According to ML-r2SCAN+rVV10, K2Tl2S5 (Cmce) has a ρ of 4.57 g/cm3.
According to ML-r2SCAN+rVV10, Y3FeBi3TeSe (Pm) has a largest sphere-integrated spin magnetisation of 2.80 μB.
At the ML-r2SCAN level, the nickel platinum phosphide Ni₂PtP (I4̄, no. 82) shows a cohesive energy of 4.99 eV/atom.
At the ML-r2SCAN level, the Sc-Rh-Ta compound ScRh₄Ta₅ (P4/mmm, no. 123) shows a ρ of 13.9 g/cm3.
According to ML-r2SCAN, the La-Fe-Ga compound La₅Fe₃Ga₂ (I2₁3, no. 199) has an ε_2 at 5 eV excluding the intraband (Drude) term of 6.36.
At the ML-r2SCAN+rVV10 level, P6̄2m Pd₂Si (112̄1)/Pm3̄m SrZrO₃ (110) shows a smallest cross-interface atomic separation of 1.62 Å.
At the ML-r2SCAN+rVV10 level, Zn₃VSb₃As₂ (Cmcm, no. 63) shows a ΔE_f with SOC of -0.13 eV/atom.
According to ML-HSE06, C16H20Gd2O20Te2 (P-1) has an estimated min. direct gap of 4.23 eV.